Estimates from a network trained on simulations (not first-principles results)

Crystal & Symmetry & Theory & Resistivity at 300 K [μΩ cm] \\
\hline
Sc5Bi4S & I4/mmm & ML-r2SCAN & 69 \\
monoclinic CrO7SrTi5Zn2 & C2/m & ML-r2SCAN & 86 \\
tetragonal Cr3S2 & I4/mmm & ML-r2SCAN & 62 \\
tetragonal Cu2Ga2Ru3Ti2V & P4mm & ML-r2SCAN & 40.6 \\